Surrogate-model predictions for possibly hypothetical materials (not first-principles results)

We ran ML-hybrid DFT (HSE06) on tetragonal PtCS$_{3}$ in I$\bar{4}$2m, no. 121 and found that its estimated electronic band gap is 1.92 eV.